# Machine-learning estimates for possibly hypothetical materials (not first-principles results)

Ga2TeSe (space group P63mc) by ML-r2SCAN meta-GGA -> F_vib(100 K) 20.5 meV atom⁻¹